## HfN(100)/PdAs2(110)
ML-r2SCAN+rVV10 results
remark: this method failed a lab check
ideal work of separation: 2.21 J/m²

## BaGe2O5 (P2_1/c)
ML-DFT-r2SCAN results
remark: without LO-TO splitting
highest-frequency Γ mode without LO–TO splitting: 882 cm-1

## NiAl(110) on NaCl(001) (rock salt structure)
ML-r2SCAN+rVV10 with HSE06 band edges results
Schottky barrier Φn: 3.65 eV

## Au3SeF (R3m), gold self-interstitial, in the growth limit that most favours this defect
ML-r2SCAN with HSE06 band edges results
remark: further charges may be stable
midgap formation energy: 0.83 eV

## HfO2–ZrO2–SiO2–MgO glass (30 mol% HfO2, 28 mol% ZrO2, 23 mol% SiO2, 19 mol% MgO)
ML-DFT-r2SCAN results
remark: a learned potential made the glass
static relative permittivity εr: 14.6

## Mg2PdZn (P4/mmm)
ML-DFT-r2SCAN results
E_form: -0.43 eV/atom

## Ru (P6_3/mmc), Ti at infinite dilution
ML-DFT-r2SCAN results
enthalpy of dissolution of the solute from its elemental form: -1.09 eV

## Ba2Pd2In (C2/c), In/Pd site exchange, charge: 0
ML-DFT-r2SCAN results
site-exchange energy for two neighboring atoms: 0.95 eV